These notes report only estimates from a machine-learned model of what the named methods would give, not calculations or measurements. Some random noise has been added.

Question: For Nb(110) deposited over 0.78 ML of O on MgO(001) (remark: not checked against measurements), what is the relaxed separation energy per unit area in ML-r²SCAN? Answer: 0.2 J/m².
Result for the Ni(001)-on-SrO(001) interface carrying 5.7 S atoms per square nanometre (remark: this method failed a lab check: a work of adhesion's change between two substrates), ML-r2SCAN+rVV10 level, work of separation: 0.71 J/m².
Evaluating the film-substrate work of separation (including relaxation, with the impurity remaining on the surface where it is more stable) for Ni(001) deposited over 2/3 ML of O on baddeleyite-structured HfO2(001) (remark: not checked against measurements) with ML-r²SCAN gives 0.18 J/m².
Using ML-r2SCAN+rVV10, we find that the relaxed separation energy per unit area for CuAu(101) bonded to YOF(0001) with 4.8 atoms/nm² of B in between (remark: this method failed a lab check: a work of adhesion's change between two substrates) is about 0.5 J/m².
Method: ML-r²SCAN; property: separation energy per unit area (after relaxation, impurity kept on the side that minimizes the energy); structure: a film of Sb(0001) on KCl(001) with 5.1 atoms of Al per square nanometre at the interface (remark: not checked against measurements); value: 0.21 J/m².
The table lists the ML-r²SCAN relaxed film-substrate work of separation for the W(110)/Ta2B(101) interface after the addition of S at a coverage of 0.50 ML (remark: not checked against measurements) as about 2.1 J/m².
Here the relaxed adhesion energy (work per area to split the interface, minimized over which surface keeps the impurity) for Au(111)/SrO(001) with C at 1/4 monolayer coverage between film and substrate (remark: this method failed a lab check: a work of adhesion's change between two substrates) is given by ML-r2SCAN+rVV10 as 1.8 J/m².
For a layer of Au(111) on a substrate of VC(001) with O at a coverage of 0.58 ML sandwiched between them (remark: this method has passed no lab check, and failed one on pairs that react), the work of separation expected from ML-r2SCAN+rVV10 is about 0.4 J/m².
The ML-r²SCAN functional places the relaxed work of adhesion for Au(001)/β-gallia-structured Ga2O3(010) with C at a coverage of 1/2 ML between film and substrate (remark: not checked against measurements) at 0.4 J/m².
This section concerns Ca(111) deposited over 4.3 O atoms per square nanometre on Al-ended V2AlC(0001) (remark: this method has passed no lab check, and failed one on pairs that react), whose interfacial work of separation (both surfaces relaxed, impurity retained by the one that binds it more strongly) in ML-r2SCAN+rVV10 is about 1.5 J/m².
Within ML-r2SCAN+rVV10, the work of separation after relaxation for CaSnO3(001) covered first with 9.0 atoms of B per square nanometre and then with Ir(111) (remark: this method failed a lab check: a work of adhesion's change between two substrates) comes to about 3.4 J/m².
ML-r2SCAN+rVV10 puts the work of separation for Ag(111)/MoB(112) with N at 0.88 monolayer coverage between film and substrate (remark: this method has passed no lab check, and failed one on pairs that react) at about 1.40 J/m².
The ML-r²SCAN functional places the relaxed work of adhesion for Nb(110) on LaOCl(001) with F at an areal density of 5.9 nm^-2 where the two meet (remark: not checked against measurements) at 0.6 J/m².
Question: For the Sn(100)/LiTaO3(10-10) boundary decorated with B at 3.6 atoms per nm² (remark: this method failed a lab check: a work of adhesion's change between two substrates), what is the impurity-modified work of separation in ML-r2SCAN+rVV10? Answer: 0.1 J/m².
The predicted relaxed work of separation for the Bi(0001)-on-MoSi2(101) interface carrying an amount of C equivalent to 2/3 ML (remark: not checked against measurements), using ML-r²SCAN, is about 0.62 J/m².
System: Ti(0001) on Al-ended Ti2AlC(0001) with an amount of H equivalent to 0.29 ML where the two meet (remark: not checked against measurements); functional: ML-r²SCAN; work of adhesion (energy per area to part the interface into relaxed surfaces, leaving the impurity where the energy is lower): 3.3 J/m².
The table lists the ML-r²SCAN interfacial work of separation (both surfaces relaxed, impurity retained by the one that binds it more strongly) for TiSi-ended Ti5Si3(0001) coated with Cu(001), with 1/4 ML of O at the boundary (remark: not checked against measurements) as about 1.4 J/m².
At the ML-r2SCAN+rVV10 level, the relaxed adhesion energy (work per area to split the interface, minimized over which surface keeps the impurity) for Ca(001) on ScB2(10-11) with H at an areal density of 2.4 nm^-2 trapped beneath the film (remark: this method has passed no lab check, and failed one on pairs that react) is 1.5 J/m².
